Surrogate-model predictions

ML-estimated r2SCAN+rVV10 predicts that Pbcn Mo2C(101) on Pm-3m CoGa(111) has an ideal work of separation of 4.76 J/m^2. ML-estimated r2SCAN+rVV10 predicts that Fm-3m TiC(100) on P63/mmc VP(10-10) has an ideal work of separation of 2.62 J/m^2. ML-estimated r2SCAN+rVV10 predicts that hexagonal Ho(0001) deposited on hexagonal GaN(10-10) (remark: this method failed a lab check: work of separation) has an ideal work of separation of 3.07 J/m^2. ML-estimated r2SCAN+rVV10 gives hexagonal Zn(0001) deposited on orthorhombic PbCl2(101) (remark: this method failed a lab check: work of separation) an ideal work of separation of 0.39 J/m^2. ML-estimated r2SCAN+rVV10 gives rhombohedral Bi2Se3(0001) deposited on monoclinic HgCdO2(100) an ideal work of separation of 0.41 J/m^2. ML-estimated r2SCAN+rVV10 predicts that cubic Ti3InN(111) deposited on rhombohedral B13C2(01-12) has an ideal work of separation of 4.87 J/m^2. ML-estimated r2SCAN+rVV10 predicts that cubic PtAl(110) deposited on tetragonal VNi3(112) has an ideal work of separation of 3.69 J/m^2. ML-estimated r2SCAN+rVV10 predicts that orthorhombic Pd3Te2(110) deposited on trigonal Mg3Sb2(10-11) (remark: this method failed a lab check: work of separation) has an ideal work of separation of 1.13 J/m^2. ML-estimated r2SCAN+rVV10 predicts that hexagonal TiB2(0001) deposited on tetragonal GeO2(100) (remark: this method failed a lab check: work of separation) has an ideal work of separation of 5.14 J/m^2. ML-estimated r2SCAN+rVV10 gives cubic HoHg(100) deposited on monoclinic ZnSiO3(110) (remark: this method failed a lab check: work of separation) an ideal work of separation of 2.59 J/m^2. ML-estimated r2SCAN+rVV10 gives orthorhombic PtGe(101) deposited on cubic GaP(110) (remark: this method failed a lab check: work of separation) an ideal work of separation of 1.56 J/m^2. ML-estimated r2SCAN+rVV10 predicts that Pm-3m LiTl(111) on Fm-3m Cu(111) has an ideal work of separation of 1.84 J/m^2. ML-estimated r2SCAN+rVV10 predicts that rhombohedral Bi(0001) deposited on orthorhombic PtGe2(010) has an ideal work of separation of 0.73 J/m^2. ML-estimated r2SCAN+rVV10 predicts that Pmmn Ag3Sn(100) on P6/mmm TaB2(0001) has an ideal work of separation of 3.37 J/m^2. ML-estimated r2SCAN+rVV10 gives Cu3Au(111)/Nb-terminated aluminium diboride-type NbB2(0001) (remark: this method has passed no lab check, and failed one on pairs that react) an ideal work of separation of 4.14 J/m^2. ML-estimated r2SCAN+rVV10 predicts that Ag(111)/antifluorite-type Na2O(111) (remark: this method failed a lab check: a work of adhesion's change between two substrates) has an ideal work of separation of 0.55 J/m^2. ML-estimated r2SCAN+rVV10 predicts that tetragonal SrNb4O6(001) deposited on hexagonal CdS(10-10) (remark: this method failed a lab check: work of separation) has an ideal work of separation of 1.03 J/m^2. ML-estimated r2SCAN+rVV10 predicts that orthorhombic ScGe2(021) deposited on cubic NbC(100) has an ideal work of separation of 1.63 J/m^2. ML-estimated r2SCAN+rVV10 gives tetragonal Mo5Ge3(110) deposited on tetragonal SrZnF4(112) (remark: this method failed a lab check: work of separation) an ideal work of separation of 1.17 J/m^2. ML-estimated r2SCAN+rVV10 gives cubic MgAl2O4(100) deposited on tetragonal Ba2SnO4(001) an ideal work of separation of 1.38 J/m^2. ML-estimated r2SCAN+rVV10 predicts that orthorhombic ZrSi(010) deposited on orthorhombic Ta3N5(110) (remark: this method failed a lab check: work of separation) has an ideal work of separation of 1.74 J/m^2. ML-estimated r2SCAN+rVV10 gives orthorhombic IrGe(011) deposited on orthorhombic Ag2BaSnS4(010) (remark: this method failed a lab check: work of separation) an ideal work of separation of 0.86 J/m^2. ML-estimated r2SCAN+rVV10 predicts that cubic YPt2(100) deposited on monoclinic Pd7Se2(001) has an ideal work of separation of 3.73 J/m^2. ML-estimated r2SCAN+rVV10 predicts that Pnma CuSbS2(001) on P63mc CdSe(10-10) has an ideal work of separation of 0.42 J/m^2. ML-estimated r2SCAN+rVV10 predicts that cubic Ag(100) deposited on hexagonal CoSn(10-10) has an ideal work of separation of 2.1 J/m^2. ML-estimated r2SCAN+rVV10 predicts that tetragonal CuAu(001) deposited on orthorhombic Nb5B6(010) has an ideal work of separation of 4.21 J/m^2. ML-estimated r2SCAN+rVV10 gives P4/mmm MnPd(110) on Fm-3m Ir2P(110) an ideal work of separation of 3.58 J/m^2. ML-estimated r2SCAN+rVV10 predicts that Cmce Bi2TeO6(010) on F-43m ZnS(100) has an ideal work of separation of 1.64 J/m^2. ML-estimated r2SCAN+rVV10 predicts that rhombohedral Bi3Se4(0001) deposited on cubic BaNbO3(111) has an ideal work of separation of 2.02 J/m^2. ML-estimated r2SCAN+rVV10 predicts that orthorhombic MgGeN2(010) deposited on orthorhombic SrCO3(100) has an ideal work of separation of 0.84 J/m^2. ML-estimated r2SCAN+rVV10 gives cubic K2Te(110) deposited on orthorhombic Ag2SO4(011) an ideal work of separation of 1.14 J/m^2. ML-estimated r2SCAN+rVV10 gives monoclinic Nb6C5(11-1) deposited on hexagonal MgB2(10-11) an ideal work of separation of 2.72 J/m^2.